Surrogate-model predictions

At the ML-r²SCAN+rVV10 level, KYS2(10-14) deposited on Cu3TaSe4(110) shows a work of separation of 0.68 J m-2.

According to ML-r²SCAN+rVV10, the PtCoO2(01−12)/Sn(100) interface (remark: this method has passed no lab check, and failed one on pairs that react) has a work of separation of 1.49 J m-2.

According to ML-r²SCAN+rVV10, Fm-3m Cu(110) on P4/nmm BaHI(001) (remark: this method failed a lab check: work of separation) has a work of separation of 0.5 J m-2.

At the ML-r²SCAN+rVV10 level, P63/mmc MoTe2(0001) on C2/m SrBi2O4(100) shows a work of separation of 0.27 J m-2.